Surrogate-model predictions

According to ML-predicted r²SCAN, migration of the As interstitial in diamond-cubic carbon (charge state +1) has a migration barrier of 4.19 eV.
At the surrogate HSE level, the Fe interstitial adjacent to a Lu atom occupying a Hf lattice site (Feᵢ–Lu(Hf)) in monoclinic hafnium oxide shows a pairing energy ((Lu(Hf)–Feᵢ)⁰ from Lu(Hf)⁻ + Feᵢ⁺, energy released on pairing) of 0.4 eV.
According to ML-HSE, Sn on Si's site next to Ti on Si's site in 4H-SiC [P63mc] has a pairing energy (EF at midgap, energy released on pairing) of -0.01 eV.
According to ML-estimated HSE, a Zr atom occupying a B lattice site adjacent to an Y atom occupying a B lattice site (ZrB–YB) in cubic boron nitride has a pairing energy ((Y(B)–Zr(B))²⁺ from Y(B)⁺ + Zr(B)⁺, energy released on pairing) of 0.22 eV.
According to ML-estimated HSE, the Be interstitial adjacent to an Y atom occupying a Ga lattice site (Beᵢ–Y(Ga)) in wurtzite gallium nitride has a pairing energy (EF at the CBM, energy released on pairing) of 0.37 eV.
According to ML-predicted HSE, a Si atom occupying a Zn lattice site adjacent to a Cd atom occupying a Zn lattice site (SiZn–CdZn) in wurtzite zinc oxide [P6₃mc] has a pairing energy (EF at midgap, energy released on pairing) of 0.16 eV.
At the ML-estimated HSE level, the F interstitial adjacent to a Si atom occupying a Te lattice site (Fᵢ–Si(Te)) in zincblende cadmium telluride shows a pairing energy ((Si(Te)–Fᵢ)³⁻ from Si(Te)²⁻ + Fᵢ⁻, energy released on pairing) of -0.51 eV.
At the ML-estimated r²SCAN level, migration of the Mn interstitial in ordered ferroelectric Hf₀.₅Zr₀.₅O₂ (charge state +2) shows a migration barrier of 2.42 eV.
According to estimated HSE, a C atom occupying a N lattice site adjacent to a C atom occupying a N lattice site (CN–CN) in beta-silicon nitride (remark: shallow levels aren't counted) has a (+/2+) charge transition level above the VBM of 0.85 eV.
At the ML-estimated HSE level, a single vacancy adjacent to a Te substitutional (VGe–TeGe) in diamond-cubic germanium [Fd-3m] shows a pairing energy ((Te(Ge)–V(Ge))²⁻ from Te(Ge)²⁺ + V(Ge)⁴⁻, energy released on pairing) of 2.7 eV.
At the estimated HSE level, a Hf vacancy adjacent to a Lu atom occupying a Si lattice site (VHf–LuSi) in zircon-type hafnium silicate shows a pairing energy (neutral defects, energy released on pairing) of 2.5 eV.
At the surrogate HSE level, the Fe interstitial adjacent to a Cl atom occupying an As lattice site (Feᵢ–Cl(As)) in cubic gallium arsenide shows a pairing energy ((Cl(As)–Feᵢ)⁺ from Cl(As)⁺ + Feᵢ⁰, energy released on pairing) of 0.35 eV.
According to ML-estimated HSE, I on O's site next to Zn on Ga's site in β-Ga2O3 [C2/m] has a pairing energy ((I(O)–Zn(Ga))⁰ from I(O)⁺ + Zn(Ga)⁻, energy released on pairing) of 0.94 eV.
According to ML-estimated HSE, the F interstitial adjacent to a Si vacancy (Fᵢ–V(Si)) in α-quartz silica [P3₂21] has a pairing energy ((V(Si)–Fᵢ)⁰ from V(Si)⁰ + Fᵢ⁰, energy released on pairing) of 2.23 eV.
According to estimated HSE, the Co interstitial adjacent to an Y atom occupying a Zr lattice site (Coᵢ–Y(Zr)) in m-zirconia (remark: shallow levels aren't counted) has a (0/+) charge transition level above the VBM of 2.88 eV.
According to surrogate HSE, Sb on Si's site next to interstitial N in zinc-blende SiGe [F-43m] (an ordered alloy) has a pairing energy (neutral defects, energy released on pairing) of 1.06 eV.
At the ML-predicted HSE level, the Cr interstitial adjacent to a Ca atom occupying an Al lattice site (Crᵢ–Ca(Al)) in 2H-aluminum nitride shows a pairing energy (EF at the CBM, energy released on pairing) of 0.26 eV.
At the surrogate r²SCAN level, migration of the W interstitial in rutile tin dioxide (charge state +2) shows a migration barrier of 1.38 eV.